Machine-learning estimates, not calculations

P4/nmm LaCuOS(001)/F-43m ZnS(110) stack by ML-predicted r²SCAN+rVV10 => W_sep 0.81 J m-2
P6222 TaGe2(0001)/P63/mmc K3As(0001) stack by ML-predicted r²SCAN+rVV10 (remark: this method failed a lab check: work of separation) => W_sep 0.73 J m-2